Learned estimates of DFT results for possibly hypothetical materials (not simulated directly)

Task: estimate the ML-DFT-r2SCAN result for Cd and Zn on each other's sites in CdZnSn2As4 (I-4) (charge: 0).
Answer: energy cost of swapping two nearby atoms -0.06 eV

Q: What does ML-r²SCAN+rVV10 give for paired Na-on-S and S-on-Na antisites in Na<sub>3</sub>Ca<sub>2</sub>PaS<sub>6</sub> (C2/m) (charge: 0)?
A: The energy cost of swapping two nearby atoms is 4.81 eV.

Q: What does ML-DFT-r2SCAN give for Y and B on each other's sites in Y3NiB7 (Cmcm) (charge: 0)?
A: The energy cost of swapping two nearby atoms is 6.65 eV.

Q: What does ML-DFT-r2SCAN give for paired Sr-on-Hg and Hg-on-Sr antisites in Mg<sub>2</sub>HgSrS<sub>4</sub> (I-42m) (charge: 0)?
A: The energy cost of swapping two nearby atoms is 1.74 eV.